Estimated by a model fitted to DFT

{"compound": "4H-SiC", "space_group": "P63mc", "system": "Ba on C's site next to interstitial Ni", "method": "ML-estimated HSE06 hybrid DFT", "binding energy (positive if they attract) (Ba_C(+2) + Ni_i(+1) → Ba_C–Ni_i(+3)) [eV]": 0.27}
{"compound": "monoclinic gallium oxide", "system": "Ti-P pair (Ti_{Ga}–P_{O})", "method": "ML-predicted HSE06 hybrid DFT", "remark": "shallow levels aren't counted", "transition level above valence band (+6/+4) [eV]": 1.16}
{"compound": "Y3Al5O12", "space_group": "Ia-3d", "system": "Ca migration by the interstitial mechanism, garnet, charge +2", "method": "surrogate r2SCAN meta-GGA", "migration barrier [eV]": 0.89}
{"compound": "quartz (silica)", "space_group": "P3221", "system": "Li-Re pair (Li_{i}–Re_{Si})", "method": "ML-HSE06 hybrid DFT", "binding energy (positive if they attract) (Re_Si(+2) + Li_i(+1) → Re_Si–Li_i(+3)) [eV]": -1.42}